Sn2O2(ClO4)(OH)2·2H2O in C2/c by ML-r²SCAN → formation energy -1.0 eV/atom
LuHfCuAl3 in Ama2, orthorhombic by ML-r²SCAN → formation energy -0.5 eV/atom